Formula	Symmetry	Theory	Predicted electronic band gap [eV]
LiBiS2	Pnnm	ML-r²SCAN+rVV10	1.57